Estimated by a model fitted to DFT

Compound & Method & Remark & Work of separation [J/m²] \\
\hline
Pnma BaCu₂Se₂ (001) with a P6̄m2 niobium nitride (101̄1) overlayer & surrogate r²SCAN+rVV10 & this method failed a lab check: work of separation & 2.76 \\
R3̄m sodium lutetium sulfide (0001) with an I4/mmm tin(IV) fluoride (001) overlayer & surrogate r²SCAN+rVV10 & - & 0.5 \\
Pbam Y₄C₅ (010) with a P6₃/mmc thulium (0001) overlayer & surrogate r²SCAN+rVV10 & - & 2.99 \\
Im3̄m lithium (110) with a Fd3̄m LiZn (111) overlayer & surrogate r²SCAN+rVV10 & - & 1.09 \\
ruthenium monosilicide (110) (caesium chloride type)/niobium (110) interface & surrogate r²SCAN+rVV10 & this method has passed no lab check, and failed one on pairs that react & 4.2 \\
I4/mmm K₂MgH₄ (001) with a P6₃/mmc copper aluminum oxide (101̄0) overlayer & surrogate r²SCAN+rVV10 & - & 0.43 \\
P4̄m2 Si₃Ge (112) [diamond structure (110)] with a Pnma calcium stannate (100) overlayer & surrogate r²SCAN+rVV10 & - & 2.43 \\
Fd3̄m magnesium indium sulfide (100) with a Pnnm chromium tetraboride (101) overlayer & surrogate r²SCAN+rVV10 & this method failed a lab check: work of separation & 1.29 \\
P3̄m1 dititanium oxide (101̄0) with an I4/mmm titanium trialuminide (101) overlayer & surrogate r²SCAN+rVV10 & - & 3.86 \\
P6/mmm NbAu₂ (101̄0) with a Pm3̄m ScPd₃ (111) overlayer & surrogate r²SCAN+rVV10 & - & 4.37 \\
Cmcm CaAg (001) with a Pm3̄n Mo₃Ge (110) overlayer & surrogate r²SCAN+rVV10 & - & 2.34 \\
F4̄3m zinc sulfide (110) with a Pm3̄m thallium chloride (110) overlayer & surrogate r²SCAN+rVV10 & - & 0.64 \\
Fm3̄m Co₂MnGe (100) with a Pnma nickel germanide (001) overlayer & surrogate r²SCAN+rVV10 & - & 3.58 \\
Pm-3m TbMg(100) on Fm-3m YSe(100) & surrogate r²SCAN+rVV10 & - & 1.44 \\
Im3̄ iridium triphosphide (100) with a Pm3̄m strontium titanate (100) overlayer & surrogate r²SCAN+rVV10 & - & 1.13 \\
Fm-3m ScAs(100) on Fm-3m Ir(100) & surrogate r²SCAN+rVV10 & - & 3.77 \\